Calculated results with some random noise added

{"formula": "β-Si3N4", "case": "Mg_Si-Mg_Si pair", "xc": "approximate HSE06", "remark": "the host may rearrange around Mg_Si–Mg_Si(+1); a lower state of Mg_Si–Mg_Si(+1) may be missing; the host may rearrange around Mg_Si–Mg_Si(0)", "energy of the +1/0 transition above the valence band top [eV]": 0.04}
{"formula": "bixbyite In2O3", "case": "vacant O site beside an O vacancy", "xc": "approximate HSE06", "fixed-charge binding energy for v_O(+1) + v_O(+1) → v_O–v_O(+2) [eV]": 1.18}